Rough figures, taken from calculations and perturbed at random

Task: estimate the approximate HSE result for the (C_O + Ca_Hf) complex in monoclinic HfO2 (remark: the host may rearrange around C_O–Ca_Hf(+4); the host may rearrange around C_O(+6); C_O(+6) may not be converged; the host may rearrange around Ca_Hf(0)).
Answer: binding energy of the complex (positive = bound) for Fermi level at the host's own trapped hole's level 1.02 eV

Q: What does approximate HSE give for the (F_O + V_O) complex in theta-Al2O3?
A: The binding energy of the complex (positive = bound) for neutral pair from neutral constituents is 1.1 eV.

Q: What does approximate HSE give for the (C_i + F_i) complex in 4H-SiC (remark: the host may rearrange around C_i–F_i(+1))?
A: The binding energy of the complex (positive = bound) for C_i (q = +2) + F_i (q = -1) -> (C_i-F_i) (q = +1) is 2.47 eV.